| compound | space group | case | functional | energy of formation [eV] |
|---|---|---|---|---|
| spinel CdSc2Se4 | - | neutral selenium vacancy, Se-rich limit | ML-DFT-r2SCAN | 3.11 |
| SbAsTe2S | P3m1 | neutral antimony vacancy, Sb-rich limit | ML-DFT-r2SCAN | 1.30 |